Rough figures, taken from calculations and perturbed at random

{"compound": "BN", "space_group": "F-43m", "system": "C on B's site next to a vacancy of N", "method": "approximate HSE06", "remark": "C_B–v_N can rearrange into a lower defect; v_N can rearrange into a lower defect", "reaction energy gain for C_B(+1) + v_N(0) → C_B–v_N(+1) [eV]": 2.12}
{"compound": "α-Al2O3", "system": "Hf_Al substitution beside hafnium at an aluminum site", "method": "approximate HSE06", "Fermi-level-dependent binding energy at mid-gap [eV]": -0.27}
{"compound": "cassiterite (SnO2)", "system": "1NN complex of a single Ga atom replacing Sn with Al occupying one Sn site", "method": "approximate HSE06", "-1/-2 level, VBM-referenced [eV]": 0.9}
{"compound": "zircon (ZrSiO4)", "system": "P on Si's site next to interstitial H", "method": "approximate HSE06", "neutral-state association energy [eV]": 3.2}
{"compound": "4H-SiC", "system": "fluorine atom occupying a carbon site paired with silicon at a carbon site", "method": "approximate HSE06", "ε(+1/0) − E_V [eV]": 3.01}
{"compound": "GaN", "system": "Be_i, q = +2, wurtzite", "method": "approximate r2SCAN", "migration barrier (within the (0 0 1) plane) [eV]": 1.19}
{"compound": "monoclinic ZrO2", "space_group": "P21/c", "system": "substitutional Ge on the Zr site with one Ca atom in place of a host Zr atom as its nearest neighbour", "method": "approximate HSE06", "fixed-charge binding energy for Ca_Zr(-2) + Ge_Zr(0) → Ca_Zr–Ge_Zr(-2) [eV]": 0.3}
{"compound": "diamond-cubic Ge", "space_group": "Fd-3m", "system": "Ge vacancy directly beside the Li interstitial", "method": "approximate HSE06", "remark": "the atom fills the vacancy", "binding energy (positive if they attract) (v_Ge(-2) + Li_i(+1) → v_Ge–Li_i(-1)) [eV]": 1.02}
{"compound": "polar orthorhombic HfO2", "system": "N_O substitutional defect with La occupying one Hf site as its nearest neighbour", "method": "approximate HSE06", "remark": "La_Hf–N_O(+4) has rearranged away from the named sites; La_Hf–N_O(+4) may not be converged; the host may rearrange around N_O(+5); N_O(+5) may not be converged", "fixed-charge binding energy (q = +4) [eV]": 1.54}
{"compound": "Hf0.5Zr0.5O2 in hafnia's polar orthorhombic form, with Hf and Zr in alternate (001) planes", "system": "La_Hf-Ta_Hf complex", "method": "approximate HSE06", "ε(+1/0) referenced to the valence band edge [eV]": 0.48}
{"compound": "GaSb", "system": "interstitially diffusing Mg carrying total charge +2, zinc-blende", "method": "approximate r2SCAN", "migration barrier (in all three dimensions) [eV]": 0.03}
{"compound": "MgO", "space_group": "Fm-3m", "system": "complex of lithium on the magnesium site and substitutional sodium on the magnesium sublattice", "method": "approximate HSE06", "binding energy (positive if they attract) (between neutral defects) [eV]": 0.74}